crystal; space group; case; theory; remark; result
HgCd2Te2S; Cmc21; (100) surface; ML-r²SCAN; -; ionisation energy 5.65 eV
Ti7GaSi5W4; C2; -; ML-r²SCAN; -; elastic shear modulus 104 GPa
monolayer Sb2Te3 contacted by Cr (110); -; -; ML-r2SCAN+rVV10 with HSE06 band edges; this method failed a lab check; n-type barrier height -0.23 eV
Ti2Co2BiIr; Pm; -; ML-r²SCAN; -; hole mass 1.26 m_0